All results below come from a machine-learned surrogate that estimates what the named method would give; none is a calculation or measurement. Some random noise has been added.

The ML-predicted HSE complex binding energy for neutral defects (positive if bound) for Mn on Ge's site next to interstitial Na in zinc-blende SiGe (F-43m, an ordered alloy) is about 1.57 eV.
We report the ML-predicted HSE neutral-interstitial binding energy for an extra Mo atom between lattice sites added to a vacancy whose nearest neighbours include one Sb in Ge as about 2.8 eV.
The entry for one N atom in an interstitial position trapped by a vacancy decorated with four Te on adjacent substitutional sites in diamond cubic Si (Fd-3m) records the ML-predicted HSE interstitial trapping energy (energy before capture minus energy after, neutral charge states throughout) as 1.2 eV.
As for Ge-site Cd complexed with Si-site B in zinc blende SiGe (alloy with ordered site occupancy), the Eb (energy cost of separating the pair) for neutral pair from neutral constituents with ML-predicted HSE comes out at 0.41 eV.
In the case of the complex formed when an extra C atom between lattice sites joins a single Al3V defect in germanium, the trapping energy (energy released when the neutral cluster binds one more neutral interstitial) from ML-predicted HSE is about 5.3 eV.
The ML-predicted HSE pairing energy (energy released on pairing) for neutral pair from neutral constituents for a Cr–Pd defect pair (Cr_Si–Pd_Si) in diamond cubic silicon (Fd-3m, No. 227) is 1.03 eV.
The ML-predicted HSE prediction for the binding energy E_b for neutral pair from neutral constituents (positive = bound) of Al on Si's site next to Pd on Si's site in diamond cubic Si (Fd-3m) is 0.5 eV.
Modelling the Ta_i defect attached to a vacant site bordered by two In in substitutional positions in diamond-cubic germanium (Fd-3m, #227) with ML-predicted HSE, one finds that the interstitial binding energy (relative to the existing neutral cluster and a distant neutral interstitial, positive if bound) is 1.9 eV.
Evaluating the pairing energy (positive means attraction) for neutral pair from neutral constituents for a Mo_Si-Ge_Si pair in silicon-I with ML-predicted HSE gives 0.3 eV.
For a system consisting of vanadium on Ge's site next to interstitial Sc in zinc-blende SiGe (F-43m, an ordered alloy), the ML-predicted HSE E_bind for neutral defects (energy released on pairing) is about 1.3 eV.
In this work, the binding energy (neutral defects, positive if bound) for the B-Sn pair (B_Ge–Sn_Ge) in α-Ge at the ML-predicted HSE level is 0.4 eV.
Density functional theory with ML-predicted HSE puts the trap binding energy (last interstitial only, all species neutral, positive if trapped) for the Se3V complex in silicon-I after capturing an interstitial Li atom at 1.6 eV.
The ML-predicted HSE number for the interstitial trapping energy of a vacancy whose nearest neighbours include three S in diamond cubic Si (Fd-3m) with a single Ni interstitial attached (remark: all defects neutral) is 1.5 eV.
If you need the pairing energy for neutral pair from neutral constituents (positive if bound) for the sodium-tantalum pair (Na$_{\mathrm{i}}$–Ta$_{\mathrm{Ge}}$) in zinc-blende SiGe (F$\bar{4}$3m, compositionally ordered alloy), ML-predicted HSE gives about 0.47 eV.
In the case of the (Sb_Ge + Y_Si) complex in zincblende Si0.5Ge0.5 (F-43m, alloy with ordered site occupancy), the binding energy of the complex for neutral pair from neutral constituents (isolated defects minus complex) from ML-predicted HSE is 1.71 eV.
The ML-predicted HSE value of the total neutral-cluster binding energy for a vacancy decorated with two Sb and two In on adjacent substitutional sites in diamond-cubic Ge (Fd-3m) is 4.7 eV.
Within ML-predicted HSE, the binding energy of the complex for neutral defects (energy cost of separating the pair) for the Li-Mg pair (Li_i–Mg_Si) in Si comes to about 1.4 eV.
For a system consisting of Se on Si's site next to interstitial O in diamond cubic Si (Fd-3m), the ML-predicted HSE binding energy (positive if they attract) (between neutral defects) is 0.7 eV.
